1. V4LiOF11 (#1): ML-r2SCAN+U+rVV10 and HSE06 static dielectric constant κ 6.8
2. AlPMoO6 (#102): ML-r2SCAN+U and HSE06 static dielectric constant κ 14.1